Neural-network predictions for possibly hypothetical materials (not first-principles results).

We ran ML-DFT-r2SCAN on the crystalline Ti3ScN4/hafnium oxide interface, with 2 interfacial O atoms per nm² (remark: a learned potential made the glass) and found that its work of separation W_sep without relaxation is 3.42 J/m2.
When the largely disordered WPb/zirconia interface is calculated with ML-DFT-r2SCAN (remark: a learned potential made the glass), the work of separation W_sep without relaxation is 0.64 J/m2.
When the largely disordered LuTc/alumina interface, with 4.5 interfacial O atoms per nm² is calculated with ML-DFT-r2SCAN (remark: a learned potential made the glass), the work of separation W_sep without relaxation is 3.80 J/m2.
We ran ML-DFT-r2SCAN on the Au3Ta/silica interface (remark: a learned potential made the glass) and found that its work of separation W_sep without relaxation is 0.12 J/m2.